# Predictions of a model fitted to DFT for known or invented materials

crystal & space group & method & surface energy [J/m²] \\
\hline
intermetallic SrAl$_3$(110) surface & Cmcm, no. 63 & ML-r2SCAN & 0.82 \\